Values estimated by a neural network for materials that may not exist.

compound  space group  system  functional  remark  result
cadmium zinc telluride (CdZnTe$_{2}$)  P$\bar{4}$m2, No. 115  substitutional Li impurity at the Cd site (LiCd), at the chemical potential limit most favorable to the defect  ML-r2SCAN+rVV10 with HSE06 band edges  further charges may be stable  formation energy ΔE$_{f}$ with the Fermi level at the center of the bandgap 0.0 eV
Cd$_{2}$ZnSe$_{2}$S  Cmc2$_{1}$, No. 36  substitutional Li impurity at the Zn site (LiZn), at the chemical potential limit most favorable to the defect  ML-r2SCAN+rVV10 with HSE06 band edges  further charges may be stable  formation energy ΔE$_{f}$ with the Fermi level at the center of the bandgap 0.2 eV
Cu$_{2}$FeBO$_{4}$  I$\bar{4}$, No. 82  Cu vacancy (VCu), at the chemical potential limit most favorable to the defect  ML-r2SCAN with HSE06 band edges  further charges may be stable  formation energy ΔE$_{f}$ with the Fermi level at the center of the bandgap -0.2 eV
GeP2  Pbam  As on P's site, in the growth that favours it most  ML-r2SCAN+rVV10 with HSE06 band edges  further charges may be stable  formation energy ΔE$_{f}$ with the Fermi level at the center of the bandgap -0.1 eV
CaIr2Si2  P3221  C on Si's site, in the growth that favours it most  ML-r2SCAN with HSE06 band edges  further charges may be stable  formation energy ΔE$_{f}$ with the Fermi level at the center of the bandgap 2.7 eV
strontium zinc oxide  R$\bar{3}$m, No. 166  substitutional K impurity at the Sr site (KSr)  an ML model of the study of a defect (r2SCAN, against HSE06's band edges, with one trapped carrier's self-interaction removed)  further charges may be stable  defect formation energy E$_{f}$ (E$_{F}$ at midgap, most favorable chemical potentials) 0.6 eV
Sb3AsTe6  P21/m  P on Sb's site, in the growth that favours it most  ML-r2SCAN with HSE06 band edges  further charges may be stable  formation energy ΔE$_{f}$ with the Fermi level at the center of the bandgap 0.2 eV
Sr(NbF$_{6}$)F  P4$_{2}$nm, No. 102  F self-interstitial ($\mathrm{F_{i}}$), at the chemical potential limit most favorable to the defect  ML-r2SCAN with HSE06 band edges  further charges may be stable  formation energy ΔE$_{f}$ with the Fermi level at the center of the bandgap 1.0 eV
strontium copper indium sulfide (SrCuInS$_{3}$)  Cmcm, No. 63  substitutional Sn impurity at the S site (SnS)  an ML model of the study of a defect (r2SCAN+rVV10, against HSE06's band edges)  further charges may be stable  defect formation energy E$_{f}$ (E$_{F}$ at midgap, most favorable chemical potentials) 2.7 eV
Mg$_{4}$SnGe$_{11}$Se$_{24}$  R3, No. 146  H interstitial defect ($\mathrm{H_{i}}$), at the chemical potential limit most favorable to the defect  ML-r2SCAN+rVV10 with HSE06 band edges  further charges may be stable  formation energy ΔE$_{f}$ with the Fermi level at the center of the bandgap 1.0 eV
As2Te3  P21/m  O on As's site, in the growth that favours it most  ML-r2SCAN+rVV10 with HSE06 band edges  further charges may be stable  formation energy ΔE$_{f}$ with the Fermi level at the center of the bandgap 1.0 eV
lithium iron selenide (LiFeSe$_{2}$)  I$\bar{4}$2d, No. 122  Ni interstitial defect ($\mathrm{Ni_{i}}$), at the chemical potential limit most favorable to the defect  ML-r2SCAN with HSE06 band edges  further charges may be stable  formation energy ΔE$_{f}$ with the Fermi level at the center of the bandgap 1.2 eV
silicon disulfide  I$\bar{4}$2d, No. 122  substitutional Mo impurity at the Si site (MoSi)  an ML model of the study of a defect (r2SCAN, against HSE06's band edges)  further charges may be stable  defect formation energy E$_{f}$ (E$_{F}$ at midgap, most favorable chemical potentials) 2.1 eV
rubidium phosphide (RbP$_{5}$)  Pmc2$_{1}$, No. 26  substitutional Te impurity at the P site (TeP), at the chemical potential limit most favorable to the defect  ML-r2SCAN+rVV10 with HSE06 band edges  further charges may be stable  formation energy ΔE$_{f}$ with the Fermi level at the center of the bandgap 1.3 eV
PtAlNbO6  P1  interstitial Nb, in the growth that favours it most  ML-r2SCAN+rVV10 with HSE06 band edges  further charges may be stable  formation energy ΔE$_{f}$ with the Fermi level at the center of the bandgap 4.7 eV
magnesium metasilicate  R$\bar{3}$, No. 148  Si vacancy (VSi), at the chemical potential limit most favorable to the defect  ML-r2SCAN with HSE06 band edges  further charges may be stable  formation energy ΔE$_{f}$ with the Fermi level at the center of the bandgap 3.3 eV
calcium bismuth nitride (Ca$_{3}$BiN)  Pm$\bar{3}$m, No. 221  Bi vacancy (VBi), at the chemical potential limit most favorable to the defect  ML-r2SCAN with HSE06 band edges  further charges may be stable  formation energy ΔE$_{f}$ with the Fermi level at the center of the bandgap 0.5 eV
tin(IV) sulfide  P6$_{3}$mc, No. 186  substitutional Fe impurity at the Sn site (FeSn)  an ML model of the study of a defect (r2SCAN+rVV10, against HSE06's band edges)  further charges may be stable  defect formation energy E$_{f}$ (E$_{F}$ at midgap, most favorable chemical potentials) 1.2 eV
RhGeSe  P2$_{1}$, No. 4  substitutional N impurity at the Se site (NSe), at the chemical potential limit most favorable to the defect  ML-r2SCAN with HSE06 band edges  further charges may be stable  formation energy ΔE$_{f}$ with the Fermi level at the center of the bandgap 3.7 eV
gallium aluminum antimonide (GaAlSb$_{2}$)  R3m, No. 160  substitutional vanadium impurity at the Ga site  an ML model of the study of a defect (r2SCAN, against HSE06's band edges)  further charges may be stable  defect formation energy E$_{f}$ (E$_{F}$ at midgap, most favorable chemical potentials) 1.4 eV
magnesium metavanadate  C2/m, No. 12  substitutional Al impurity at the Mg site ($\mathrm{Al_{Mg}}$), at the chemical potential limit most favorable to the defect  ML-r2SCAN with HSE06 band edges  further charges may be stable  formation energy ΔE$_{f}$ with the Fermi level at the center of the bandgap 0.0 eV
RaSb2O6  P-31m  interstitial Ra, in the growth that favours it most  ML-r2SCAN with HSE06 band edges  further charges may be stable  formation energy ΔE$_{f}$ with the Fermi level at the center of the bandgap 1.1 eV
hafnium titanium oxide (Hf$_{3}$TiO$_{8}$)  P$\bar{4}$3m, No. 215  Hf self-interstitial ($\mathrm{Hf_{i}}$), at the chemical potential limit most favorable to the defect  ML-r2SCAN with HSE06 band edges  further charges may be stable  formation energy ΔE$_{f}$ with the Fermi level at the center of the bandgap 1.2 eV
scandium indium sulfide (Sc$_{3}$In$_{5}$S$_{12}$)  C2/m, No. 12  In self-interstitial ($\mathrm{In_{i}}$), at the chemical potential limit most favorable to the defect  ML-r2SCAN with HSE06 band edges  further charges may be stable  formation energy ΔE$_{f}$ with the Fermi level at the center of the bandgap -0.5 eV
lithium tantalum oxide (Li$_{7}$TaO$_{6}$)  R3, No. 146  substitutional Ti impurity at the Ta site (TiTa)  an ML model of the study of a defect (r2SCAN, against HSE06's band edges)  further charges may be stable  defect formation energy E$_{f}$ (E$_{F}$ at midgap, most favorable chemical potentials) -0.2 eV
cubic antiperovskite Sr$_{3}$BiN  -  H interstitial defect ($\mathrm{H_{i}}$), at the chemical potential limit most favorable to the defect  ML-r2SCAN+rVV10 with HSE06 band edges  further charges may be stable  formation energy ΔE$_{f}$ with the Fermi level at the center of the bandgap 0.1 eV
La2PdSiO6  P212121  N on O's site, in the growth that favours it most  ML-r2SCAN with HSE06 band edges  further charges may be stable  formation energy ΔE$_{f}$ with the Fermi level at the center of the bandgap 3.4 eV
ZrMo2O8  C2/m  Cr on Zr's site, in the growth that favours it most  ML-r2SCAN+rVV10 with HSE06 band edges  further charges may be stable  formation energy ΔE$_{f}$ with the Fermi level at the center of the bandgap 0.8 eV
Bi2SF4  Cm  interstitial Bi, in the growth that favours it most  ML-r2SCAN with HSE06 band edges  further charges may be stable  formation energy ΔE$_{f}$ with the Fermi level at the center of the bandgap 2.2 eV
Zn3Sc2GaSe6  C2  Li on Zn's site  an ML model of the study of a defect (r2SCAN, against HSE06's band edges)  further charges may be stable  defect formation energy E$_{f}$ (E$_{F}$ at midgap, most favorable chemical potentials) -0.2 eV
Li$_{8}$N$_{2}$Po  I4$_{1}$md, No. 109  H interstitial defect ($\mathrm{H_{i}}$), at the chemical potential limit most favorable to the defect  ML-r2SCAN with HSE06 band edges  further charges may be stable  formation energy ΔE$_{f}$ with the Fermi level at the center of the bandgap 0.6 eV
cadmium telluride  P6$_{3}$mc, No. 186  Cl interstitial defect ($\mathrm{Cl_{i}}$)  an ML model of the study of a defect (r2SCAN, against HSE06's band edges)  further charges may be stable  defect formation energy E$_{f}$ (E$_{F}$ at midgap, most favorable chemical potentials) 1.5 eV